ML-r²SCAN+rVV10 predicts that AgMg (110) bonded to NaTaO3 (010) (remark: this method failed a lab check) has a work of separation of 0.66 J/m².
ML-r²SCAN+rVV10 gives Ag (111) bonded to RuSi (110) (remark: this method failed a lab check) a work of separation of 2.35 J/m².
ML-r²SCAN+rVV10 predicts that Li (110) bonded to Hf-terminated SrHfO3 (101) (remark: this method failed a lab check) has a work of separation of 1.24 J/m².
ML-r²SCAN+rVV10 gives Nb (110) bonded to Li-terminated LiAlO2 (101) (remark: this method failed a lab check) a work of separation of 1.16 J/m².
ML-r²SCAN+rVV10 gives Cr(110) on V-ended V2AlC(0001) (211 MAX structure) (remark: this method failed a lab check) a work of separation of 4.92 J/m².
ML-r²SCAN+rVV10 predicts that Ta (110) bonded to Pd2Si (0001) (remark: this method failed a lab check) has a work of separation of 3.89 J/m².
ML-r²SCAN+rVV10 predicts that Tl (0001) bonded to Li2O (111) (remark: this method failed a lab check) has a work of separation of 0.38 J/m².
ML-r²SCAN+rVV10 predicts that RuAl (110) bonded to RuB2 (210) (remark: this method failed a lab check) has a work of separation of 3.87 J/m².
ML-r²SCAN+rVV10 predicts that AgMg (110) bonded to corundum-type Al2O3 (0001) (remark: this method failed a lab check) has a work of separation of 1.49 J/m².
ML-r²SCAN+rVV10 predicts that CuAu (101) bonded to BaSO4 (100) (remark: this method failed a lab check) has a work of separation of 0.47 J/m².
ML-r²SCAN+rVV10 gives Na(110) on MgSiN2(100) (β-NaFeO2 structure) (remark: this method failed a lab check) a work of separation of 1.06 J/m².
ML-r²SCAN+rVV10 gives Bi (0001) bonded to ThO2 (111) (remark: this method failed a lab check) a work of separation of 0.34 J/m².